Surrogate-model predictions for possibly hypothetical materials.

ML-DFT (r2SCAN) gives YN (Fm3̄m) (300 K) a frequency below which heat is carried (50%) of 127 cm-1.

ML-r²SCAN+rVV10 predicts that Hf₂AsS₂ (R3̄m) has a reflectance (633 nm) of 31.2 %.

ML-r²SCAN+rVV10 gives C₄H₈SiO₈ (P2₁/c) a distance to the next conduction band of 0.00 eV.

ML-r²SCAN and HSE06 predicts that BaAgTaO6 (P312) has a largest shear d of 10.7 pC/N.